Estimated by a model fitted to DFT

{"compound": "aluminum nitride", "system": "nitrogen–carbon defect pair (N(i)–C(N))", "method": "estimated DFT-HSE06", "remark": "shallow levels aren't counted", "(2+/+) thermodynamic transition level above the valence band edge [eV]": 1.57}